amorphous Hf₄₉H₃₉N₁₂ (2.247 g/cc) | ML-r²SCAN (remark: a learned potential made the glass) | static dielectric constant 16.4
amorphous SiO₂-P₂O₅ (molar ratio 96.4:3.6) | ML-r²SCAN (remark: a learned potential made the glass) | static dielectric constant 3.83
amorphous Y₂O₃/Al₂O₃-doped Ga₂O₃ (10 mol% Y₂O₃ and 5 mol% Al₂O₃) | ML-r²SCAN (remark: a learned potential made the glass) | static dielectric constant 11.8
amorphous Al₂O₃-HfO₂-ZnO (molar ratio 25.8:51.6:22.6) | ML-r²SCAN (remark: a learned potential made the glass) | static dielectric constant 14.0
amorphous Te50Ti23Ge20Cu7 oxide | ML-r²SCAN (remark: a learned potential made the glass) | static dielectric constant 17.9
amorphous Al₂O₃-Nb₂O₅-SiO₂ (molar ratio 41.9:19.4:38.7) | ML-r²SCAN (remark: a learned potential made the glass) | static dielectric constant 9.1
amorphous Ba76Nb15Zr9 oxynitride with 17% N | ML-r²SCAN (remark: a learned potential made the glass) | static dielectric constant 17.4
amorphous SnO₂-ZnO-Ga₂O₃-In₂O₃ (molar ratio 69.2:22.7:7:1.1) | ML-r²SCAN (remark: a learned potential made the glass) | static dielectric constant 14.3
amorphous SiO₂-Al₂O₃-HfO₂ (molar ratio 50.3:19.8:29.9) | ML-r²SCAN (remark: a learned potential made the glass) | static dielectric constant 7.9
amorphous Fe69Si31 oxide | ML-r²SCAN (remark: a learned potential made the glass) | static dielectric constant 9.6
amorphous Si₀.₇₄Nb₀.₂₆O₁.₆₆N₀.₃₂ | ML-r²SCAN (remark: a learned potential made the glass) | static dielectric constant 7.06
amorphous ZrO₂-MgO-Y₂O₃ (molar ratio 83.9:12.4:3.6) | ML-r²SCAN (remark: a learned potential made the glass) | static dielectric constant 22.7
amorphous HfO₂-Al₂O₃-SiO₂ (molar ratio 75.7:18.3:5.9) | ML-r²SCAN (remark: a learned potential made the glass) | static dielectric constant 15.2
amorphous Ge20As16Se64 | ML-r²SCAN (remark: a learned potential made the glass) | static dielectric constant 8.7
amorphous Te₄₇S₃₀P₁₂Si₁₁ | ML-r²SCAN (remark: a learned potential made the glass) | static dielectric constant 17.1
amorphous Ta₂O₅-WO₃-Ga₂O₃ (molar ratio 36.4:48.5:15.2) | ML-r²SCAN (remark: a learned potential made the glass) | static dielectric constant 12.6
amorphous Si₄₁Ge₃₄Se₂₅ | ML-r²SCAN (remark: a learned potential made the glass) | static dielectric constant 15.2
amorphous Zn62As38 oxide | ML-r²SCAN (remark: a learned potential made the glass) | static dielectric constant 11.2
amorphous B₂O₃-GeO₂ (molar ratio 50.4:49.6) | ML-r²SCAN (remark: a learned potential made the glass) | static dielectric constant 4.20
amorphous B38N26H36 at 2.031 g/cm³ | ML-r²SCAN (remark: a learned potential made the glass) | static dielectric constant 6.03
amorphous Si₀.₆₁Ca₀.₃₇Al₀.₀₂O₀.₃₅N₀.₈₅ | ML-r²SCAN (remark: a learned potential made the glass) | static dielectric constant 11.1
amorphous Al₂O₃-P₂O₅-Ga₂O₃ (molar ratio 50:33:17) | ML-r²SCAN (remark: a learned potential made the glass) | static dielectric constant 6.38
amorphous TiO₂-SnO₂-Ga₂O₃-ZnO (molar ratio 66:22:4.7:7.3) | ML-r²SCAN (remark: a learned potential made the glass) | static dielectric constant 22.6
amorphous Ga₀.₈₇In₀.₁₃O₁.₅ | ML-r²SCAN (remark: a learned potential made the glass) | static dielectric constant 11.8